Machine-learning estimates, not calculations

[ML-predicted r2SCAN+rVV10] tetragonal Sn(101)/tetragonal FePt(100): work per unit area to separate the interface into two free surfaces = 3.4 J m⁻²
[ML-predicted r2SCAN+rVV10] W(110) [Pm3̄n]/cubic VFeSb(110) (remark: this method failed a lab check: work of separation): work per unit area to separate the interface into two free surfaces = 4.2 J m⁻²
[ML-predicted r2SCAN+rVV10] orthorhombic CrB(111)/cubic InP(110) (remark: this method failed a lab check: work of separation): work per unit area to separate the interface into two free surfaces = 1.8 J m⁻²
[ML-predicted r2SCAN+rVV10] P6/mmm NbB2(10-11) on Pm-3m FeCo(110): work per unit area to separate the interface into two free surfaces = 4 J m⁻²
[ML-predicted r2SCAN+rVV10] cubic PdAs₂(110)/orthorhombic LaLuO₃(100) (remark: this method failed a lab check: work of separation): work per unit area to separate the interface into two free surfaces = 1.1 J m⁻²
[ML-predicted r2SCAN+rVV10] hexagonal NbSi₂(0001)/cubic YPd₃(110): work per unit area to separate the interface into two free surfaces = 3.8 J m⁻²
[ML-predicted r2SCAN+rVV10] R-3m B13C2(0001) on Pm-3m LaSn3(111): work per unit area to separate the interface into two free surfaces = 2.1 J m⁻²
[ML-predicted r2SCAN+rVV10] hexagonal NbGe₂(101̄0)/cubic Rb₂PtCl₆(110) (remark: this method failed a lab check: work of separation): work per unit area to separate the interface into two free surfaces = 1.5 J m⁻²
[ML-predicted r2SCAN+rVV10] ZrN(001) (rock salt type) covered by Ca(001) (remark: this method has passed no lab check, and failed one on pairs that react): reversible work per unit area to separate the interface into two free surfaces = 1.3 J m⁻²
[ML-predicted r2SCAN+rVV10] RuB₂(210) (ruthenium diboride type) covered by Re(0001) (remark: this method has passed no lab check, and failed one on pairs that react): reversible work per unit area to separate the interface into two free surfaces = 4.4 J m⁻²
[ML-predicted r2SCAN+rVV10] rhombohedral B(011̄2)/hexagonal SrIn₂P₂(0001): work per unit area to separate the interface into two free surfaces = 2.3 J m⁻²
[ML-predicted r2SCAN+rVV10] KTaO₃(110) (cubic perovskite type) covered by AgMg(110) (remark: this method failed a lab check: a work of adhesion's change between two substrates): reversible work per unit area to separate the interface into two free surfaces = 1.1 J m⁻²
[ML-predicted r2SCAN+rVV10] W(100) [Pm3̄n]/hexagonal ZrB₂(112̄0): work per unit area to separate the interface into two free surfaces = 5.1 J m⁻²
[ML-predicted r2SCAN+rVV10] orthorhombic NbB(010)/orthorhombic NiSb₂(101): work per unit area to separate the interface into two free surfaces = 3 J m⁻²
[ML-predicted r2SCAN+rVV10] rhombohedral Pt₂Te₃(0001)/tetragonal Nb₄O₅(101): work per unit area to separate the interface into two free surfaces = 1.2 J m⁻²
[ML-predicted r2SCAN+rVV10] TiO₂(110) (rutile structure) covered by Ba(110) (remark: this method failed a lab check: a work of adhesion's change between two substrates): reversible work per unit area to separate the interface into two free surfaces = 2 J m⁻²